Machine-learning estimates, not calculations

The complex formed by interstitial vanadium and a Sn-for-Hf substitution in monoclinic HfO2 [No. 14] was studied in ML-estimated DFT-HSE06, where its binding energy (positive if they attract) (Sn_Hf(-2) + vanadium_i(-1) → Sn_Hf–vanadium_i(-3)) equals 0.21 eV.